A fitted model's guesses for materials that may not exist (not calculations)

ML-HSE06 run on LiPrNdZn2H9 in Pna21 (remark: 4f levels left out) finished: predicted band-gap energy = 1.84 eV
an ML model of the study of adsorption in HSE06 (starting from r2SCAN's structures) run on orthorhombic molybdenum osmium phosphide Mo2OsP2 (001) surface in Pnnm, orthorhombic finished: adsorption energy E_ads of H at the HSE06 level = -0.88 eV
ML-r2SCAN+rVV10 run on R-3c RhF3(0001) on P63/mmc Mg(0001) (remark: this method failed a lab check) finished: work of separation per unit area = 4.75 J m-2
ML-r2SCAN+rVV10 with HSE06 band edges run on Al2O3 (0001) (R-3c)/NaN3 (01-12) (R-3m) heterointerface finished: valence-band edge of the film above that of the substrate = -0.80 eV
ML-r2SCAN+rVV10 run on triclinic cesium potassium cadmium bromide Cs6KCd5Br18 (210) surface in P-1, triclinic finished: surface energy = 0.25 J m-2
ML-HSE06 run on monoclinic yttrium beryllium manganese oxide Y2BeMnO6 (110) surface in C2/m, monoclinic, from the bulk band edges finished: IP = 6.04 eV
ML-r2SCAN run on CuLa2S4O16 in P-1, at 300 K finished: monoisotopic lattice thermal conductivity = 1.30 W/m-K
ML-r2SCAN run on monoclinic Si3V4S8 in Cm, monoclinic, neutral sulfur monovacancy, S-rich finished: ΔE_f = 3.00 eV
ML-r2SCAN with HSE06 band edges run on rhombohedral CuGeAsS in R3m, rhombohedral, nitrogen substitutional on sulfur (remark: further charges may be stable) finished: acceptor ionization energy (0/−) = 0.03 eV
ML-r2SCAN run on cubic Cs3Si2Ir4S12 in Fd-3m, cubic finished: formation enthalpy = -0.84 eV per atom
ML-r2SCAN on a learned potential's paths run on orthorhombic Cu2CSe3 in Imma, orthorhombic, carbon vacancy hopping, path: the easiest finished: migration barrier E_m = 1.18 eV
ML-r2SCAN+rVV10 run on monoclinic YSbSe3 in P2/m, monoclinic, single Y ↔ Sb site swap, charge: 0 finished: energy cost of swapping two nearby atoms = -0.13 eV
ML-r2SCAN run on orthorhombic calcium silver silicide CaAgSi2 (041) surface in Cmcm, orthorhombic finished: surface energy = 0.87 J m-2
ML-r2SCAN run on rhombohedral cesium gallium selenide CsGaSe3 (0001) surface in R-3, rhombohedral finished: IP = 4.24 eV
ML-r2SCAN+rVV10 run on MoSSe monolayer (Se side down) supported on Tl (0001) finished: unrelaxed work of separation W_sep = 0.46 J m-2
ML-r2SCAN+U run on orthorhombic SiGa2O4F2 in Pmc21, orthorhombic finished: hole effective mass m_h* = 3.7 m₀
ML-r2SCAN run on tetragonal yttrium hafnium nitride Y4HfN5 in I4/m, tetragonal finished: mean linear CTE at 300 K = 7.7 ppm/°C
ML-HSE06 run on orthorhombic PbGe7O16 in Cmmm, orthorhombic finished: predicted band-gap energy = 2.69 eV
ML-r2SCAN run on cubic SrZn intermetallic in Pm-3m, cubic finished: B_0 = 28.2 GPa
ML-r2SCAN+rVV10 run on interface between Li (110) and CaCO3 (10−14) (remark: this method failed a lab check) finished: interface separation energy = 0.64 J m-2
ML-r2SCAN+rVV10 run on Yb3Ti2H6W2Br3O16 in P21/m (remark: without LO-TO splitting) finished: ω_max(Γ) = 3775 cm⁻¹
ML-r2SCAN+D3 run on glassy Se40Ge25Te23Sb12 (remark: a learned potential made the glass) finished: formation energy = -0.09 eV per atom
ML-r2SCAN+rVV10 with HSE06 band edges run on NbP (001) (I41md) on top of AlInAs2 (100) (P-4m2) [zincblende (110)] (remark: this method failed a lab check) finished: φ_Bn = 0.76 eV
ML-r2SCAN run on AgGeF5 in C2/c (remark: without LO-TO splitting) finished: ω_max(Γ) = 662 cm⁻¹